Output of a DFT surrogate for materials that may not exist (not first-principles results):

At the ML-r²SCAN+rVV10 level, Rb2BeGeTe4 (space group C2, no. 5) shows a predicted least direct gap of 1.1 eV. At the ML-r²SCAN level, NaCa3Po3SeO13 (space group C2/c, no. 15) (at 300 K) shows a lattice thermal conductivity (c) of 2.5 W/(m K). According to ML-r²SCAN with HSE06 band edges, the CuSe2/Ge (111) interface (remark: this method failed a lab check) has a hole barrier of 0.2 eV. According to ML-r²SCAN, SrRhSb (space group Pc, no. 7) has a universal anisotropy index of 0.9. According to ML-r²SCAN+rVV10, Os (0001)/ThH2-type Pt2Si (112) (remark: this method failed a lab check) has a contact angle of 84 degrees. At the ML-r²SCAN level, a neutral rhodium-site vacancy in RhPtCuSn (space group F-43m, no. 216) (Rh-rich) shows a unrelaxed formation energy of 0.6 eV. According to ML-r²SCAN+rVV10, Gd2NTe (space group P4/nmm, no. 129) has a reflectance (650 nm) of 21 %. According to ML-r²SCAN, ZnBiAlS4 (space group P-1, no. 2) has a hole polaron mass of 1.9 m_e. According to ML-r²SCAN, Cr3Ag5Ir10Rh2 (space group P4mm, no. 99) has an absorption of a small sphere in water (700 to 1350 nm) of 2.5 μm²/μm³. According to ML-r²SCAN, Y2Rh4Zn3Be (space group R3m, no. 160) has a lowest plasma frequency of 3.4 eV. According to ML-r²SCAN, Mg5Cu5O13 (space group P4/m, no. 83) has an elastic constant (C66) of 52 GPa. According to ML-r²SCAN+rVV10, RbLiPuTe3 (space group Cmcm, no. 63) has a predicted band gap with spin-orbit coupling of 0.2 eV.